* orthorhombic Nb12GeO3 (Pmmm, #47): ML-DFT (r2SCAN) longitudinal wave speed cL 6.4 km s⁻¹
* trigonal LaCoSb (P3m1, #156): ML-DFT (r2SCAN) longitudinal wave speed cL 3.9 km s⁻¹
* hexagonal Ga5Ge3O (P63/mcm, #193): ML-DFT (r2SCAN) longitudinal wave speed cL 4.3 km s⁻¹
* monoclinic LaBi3Zr3O12 (Pc, #7): ML-DFT (r2SCAN) longitudinal wave speed cL 5.0 km s⁻¹
* In5Ga4Bi2 (C2/m): ML-DFT (r2SCAN) longitudinal wave speed cL 2.6 km s⁻¹
* tetragonal EuPd2Ge2 (I4/mmm, #139): ML-DFT (r2SCAN) longitudinal wave speed cL 4.1 km s⁻¹
* orthorhombic Zr4TaTi5 (Ibam, #72): ML-DFT (r2SCAN) longitudinal wave speed cL 4.7 km s⁻¹
* C22H22O4 (P-1): ML-r2SCAN+rVV10 longitudinal wave speed cL 3.8 km s⁻¹
* tetragonal ZrMnVP2 (I-4m2, #119): ML-DFT (r2SCAN) longitudinal wave speed cL 6.6 km s⁻¹
* orthorhombic Y2ZrAg2In3 (Amm2, #38): ML-DFT (r2SCAN) longitudinal wave speed cL 4.1 km s⁻¹
* monoclinic CuHfTaTe5 (P21/m, #11): ML-r2SCAN+rVV10 longitudinal wave speed cL 2.7 km s⁻¹
* Y4SbAsS2 (P2/m): ML-r2SCAN+rVV10 longitudinal wave speed cL 5.4 km s⁻¹
* tetragonal BaAuGa2Ge (I4/mmm, #139): ML-DFT (r2SCAN) longitudinal wave speed cL 3.6 km s⁻¹
* monoclinic V2AgIr2Pd14F3 (C2/m, #12): ML-DFT (r2SCAN) longitudinal wave speed cL 4.4 km s⁻¹
* hexagonal YNi4N (P6/mmm, #191): ML-DFT (r2SCAN) longitudinal wave speed cL 6.0 km s⁻¹
* rhombohedral Sb2O3 (R-3m, #166): ML-r2SCAN+rVV10 longitudinal wave speed cL 2.9 km s⁻¹
* SrIn2P2 (R-3m): ML-r2SCAN+rVV10 longitudinal wave speed cL 4.7 km s⁻¹
* tetragonal Pt9MgBa2 (P4/mmm, #123): ML-DFT (r2SCAN) longitudinal wave speed cL 3.7 km s⁻¹
* Mg2PtPd3 (P4/mmm): ML-DFT (r2SCAN) longitudinal wave speed cL 4.5 km s⁻¹
* rhombohedral Hf4Ni3Si16 (R-3, #148): ML-DFT (r2SCAN) longitudinal wave speed cL 6.2 km s⁻¹
* tetragonal MgZrRu (P4/nmm, #129): ML-DFT (r2SCAN) longitudinal wave speed cL 5.2 km s⁻¹
* Gd2ScBe2Cd2Sn2 (Pc): ML-DFT (r2SCAN) longitudinal wave speed cL 4.3 km s⁻¹
* cubic YMg10AlNi2Ag10 (Fm-3m, #225): ML-DFT (r2SCAN) longitudinal wave speed cL 4.4 km s⁻¹
* trigonal CsPt2O6 (P-31m, #162): ML-DFT (r2SCAN) longitudinal wave speed cL 3.6 km s⁻¹
* monoclinic Cu5InGe (P2, #3): ML-DFT (r2SCAN) longitudinal wave speed cL 4.5 km s⁻¹
* hexagonal TiMgGa (P-62m, #189): ML-DFT (r2SCAN) longitudinal wave speed cL 5.9 km s⁻¹
* Ba8AuN2 (C2/m): ML-r2SCAN+rVV10 longitudinal wave speed cL 2.1 km s⁻¹
* monoclinic Nb3Sn4 (C2/m, #12): ML-DFT (r2SCAN) longitudinal wave speed cL 4.7 km s⁻¹
* tetragonal RhPd2Pt9 (P4/mmm, #123): ML-DFT (r2SCAN) longitudinal wave speed cL 4.3 km s⁻¹
* tetragonal SrCa2SnS (P4/mmm, #123): ML-DFT (r2SCAN) longitudinal wave speed cL 4.9 km s⁻¹
* tetragonal HfRh2Ni (P4/mmm, #123): ML-DFT (r2SCAN) longitudinal wave speed cL 5.3 km s⁻¹
* Ti5N4O (P-1): ML-DFT (r2SCAN) longitudinal wave speed cL 9.6 km s⁻¹